Machine-learning estimates, not calculations

compound; functional; remark; work of separation [J/m²]
Pm-3n Mo3Ge(100) on Pnnm CrB4(101); ML-estimated r²SCAN+rVV10; -; 3.81
I4/mcm Ta2Ni(110) on P42/mnm TaO2(110); ML-estimated r²SCAN+rVV10; -; 3.13
Cu(110)/TiSi2(111) [Fddd] interface; ML-estimated r²SCAN+rVV10; -; 2.8
CuAl2(101)/LaCuO2(01-12) interface; ML-estimated r²SCAN+rVV10; this method failed a lab check: work of separation; 1.6
I-42d CdGeAs2(101) on I4/mmm Ba2ZnN2(110); ML-estimated r²SCAN+rVV10; -; 0.81
MoSi2(101)/GaF3(0001) interface; ML-estimated r²SCAN+rVV10; this method failed a lab check: work of separation; 1.53
Bi2TeO6(110)/LaAsTe(100) interface; ML-estimated r²SCAN+rVV10; -; 1.81
interface between V(110) and LiYF4(101) (scheelite structure); ML-estimated r²SCAN+rVV10; this method failed a lab check: a work of adhesion's change between two substrates; 0.76
HoN(100)/In6S7(001) interface; ML-estimated r²SCAN+rVV10; -; 0.67
interface between K(110) and NaCl(001) (rock salt structure); ML-estimated r²SCAN+rVV10; this method failed a lab check: a work of adhesion's change between two substrates; 0.23
V8N(110)/KNbO3(010) interface; ML-estimated r²SCAN+rVV10; this method failed a lab check: work of separation; 2.24
Pm-3n Cr3Si(111) on P63/mmc Ti2GaC(0001); ML-estimated r²SCAN+rVV10; -; 5.1
TaN(11-20) [P-6m2]/NaCl(110) interface; ML-estimated r²SCAN+rVV10; this method failed a lab check: work of separation; 0.69
CoB(210)/MgSe(100) interface; ML-estimated r²SCAN+rVV10; this method failed a lab check: work of separation; 1.21
NiSb(0001)/AgScSe2(10-10) interface; ML-estimated r²SCAN+rVV10; this method failed a lab check: work of separation; 2.09
NbB(111)/ZnF2(110) interface; ML-estimated r²SCAN+rVV10; this method failed a lab check: work of separation; 1.71
YCo5(0001)/HfSe2(0001) interface; ML-estimated r²SCAN+rVV10; this method failed a lab check: work of separation; 1.41
SrY2O4(100)/CaO2H2(0001) interface; ML-estimated r²SCAN+rVV10; -; 0.82
LiGa(100)/BaAgP(10-10) interface; ML-estimated r²SCAN+rVV10; this method failed a lab check: work of separation; 1.17
CaMg2N2(10-11)/RbN3(112) interface; ML-estimated r²SCAN+rVV10; -; 0.52
BaSnO3(110)/Rb2PbCl6(110) interface; ML-estimated r²SCAN+rVV10; -; 0.77
Xe(111)/Ho2O2Se(0001) interface; ML-estimated r²SCAN+rVV10; -; 0.15
Cmcm ZrSi(001) on Pnma NiSi(011); ML-estimated r²SCAN+rVV10; -; 2.98
Ru(10-11)/CuAl2(110) interface; ML-estimated r²SCAN+rVV10; -; 5.12